Machine-learning estimates (not first-principles results).

When the (0001) surface of TbNi3Al2 (P63/mmc) is calculated with ML-BEEF-vdW, on RPBE's structures, the BEEF-vdW-computed energy of adsorption for CH3 is 0.1 eV.

When Co4GaInMn2 (21-30) (P-6) is calculated with ML-RPBE, the ΔE_ads(CO) at the RPBE level is -1.7 eV.

When the (010) surface of CdHg2S3 (Cc) is calculated with ML-r2SCAN, the H adsorption energy (r2SCAN) is 0.6 eV.

When the (101) surface of NdCo2Ge2 (I4/mmm) is calculated with ML-RPBE, the RPBE adsorption energy of O is -0.7 eV.

We ran ML-RPBE on Fe3GaTa2 (11-20) (P-3m1) and found that its RPBE adsorption energy of H is -0.8 eV.

We ran ML-r2SCAN on RhSbTi (011) (Pnma) and found that its *CO adsorption energy ΔE from r2SCAN is -2.1 eV.

When O3Se2Te2 (110) (P212121) is calculated with an ML model of the study of adsorption in HSE06 (starting from r²SCAN's structures), the E_ads of CO (HSE06) is -0.2 eV.

When TaTi5Tl3 (010) (C2/m) is calculated with ML-RPBE, the RPBE adsorption energy of H is -1.0 eV.

When the (11-1) surface of Y10Mg8Cu3Au (P2/m) is calculated with ML-RPBE, the RPBE adsorption energy of N is -2.2 eV.

When the (010) surface of Ba15In10SiGe6 (P1) is calculated with an ML model of the study of adsorption in HSE06+D4 (starting from r²SCAN's structures), the Cl adsorption energy (HSE06+D4) is -2.6 eV.

We ran ML-RPBE on the (112) surface of Hf3ZrRu4 (Pmmm) and found that its RPBE adsorption energy of H is -0.9 eV.

We ran ML-RPBE on Ag3Ge2 (010) (Cmcm) and found that its RPBE adsorption energy of H is 0.4 eV.

When N4Sc5Zr (110) (C2/m) is calculated with ML-RPBE, the ΔE_ads(OH) at the RPBE level is -2.4 eV.

When Cd8Fe16S3Te21 (010) (P21) is calculated with ML-RPBE, the ΔE_ads(CO) at the RPBE level is -0.6 eV.

When InNdPt (11-21) (P-62m) is calculated with ML-RPBE, the ΔE_ads(CH3) at the RPBE level is 0.8 eV.

When S3TcTi (102) (P21/m) is calculated with ML-RPBE, the RPBE adsorption energy of N is 0.7 eV.